Estimates, from a fitted model

Each compound, then its ML-estimated band-gap energy [eV]
Zn<sub>0.7</sub>Hg<sub>0.3</sub>Te (zinc mercury telluride) = 1.15
monoclinic KMgCrS<sub>3</sub> (potassium magnesium chromium sulfide) (C2/c) = 1.71
LiCu<sub>2.88</sub>Ag<sub>0.12</sub>TiS<sub>4</sub> = 2.18
RbEr<sub>1.94</sub>Dy<sub>0.06</sub>Ag<sub>3</sub>Te<sub>5</sub> = 1.25
Rb<sub>0.2</sub>Cs<sub>0.8</sub>ReO<sub>4</sub> (rubidium cesium rhenium oxide) = 4.52
Cu<sub>0.68</sub>Ga<sub>0.64</sub>Ge<sub>0.329</sub>Sn<sub>0.021</sub>S<sub>2</sub> = 2.20
Ce<sub>2</sub>CuGeTe<sub>6</sub> = 0.53
Br<sub>3</sub>H<sub>2</sub>O<sub>11</sub>V = 2.90
Rb<sub>2</sub>Ti<sub>0.02</sub>Sn<sub>0.98</sub>Br<sub>6</sub> (rubidium titanium tin bromide) = 2.66
Ba2Gd3Al3Ge2O15 = 5.41
CaSm2Mg3Cd12S19 = 2.64
Al<sub>1.65</sub>Cu<sub>0.07</sub>Se<sub>2.93</sub> (aluminum copper selenide) = 2.53
InSeCl = 2.71
monoclinic Tb<sub>2</sub>NiIrO<sub>6</sub> (terbium nickel iridium oxide) (P2<sub>1</sub>/c) = 0.56
Ge<sub>0.21</sub>Sn<sub>0.79</sub>Sb<sub>2</sub>Te<sub>4</sub> = 0.36
CsPbBr2.88Cl0.12 = 2.37
Er<sub>0.2</sub>La<sub>1.8</sub>O<sub>3</sub> (erbium lanthanum oxide) = 5.32
CuBi0.9Sb0.1SeO = 0.81
Zn0.98Sb0.02O = 3.28
ClSSb = 2.27
Sr2P4(TeO6)3 = 4.52
NaZn0.25Cd0.75N = 1.08
B5BrO7 = 6.46
C<sub>4</sub>N<sub>4</sub>PtRb<sub>2</sub>S<sub>2</sub> = 3.69